film of ZrRu on amorphous SiO2; ML-r2SCAN meta-GGA (remark: a learned potential made the glass; this method failed a lab check); effective work function 3.69 eV
GeSiTe2 (Cm); ML-HSE06, on the structure from r2SCAN+rVV10; optical dielectric constant ε_∞ calculated with HSE06 30.0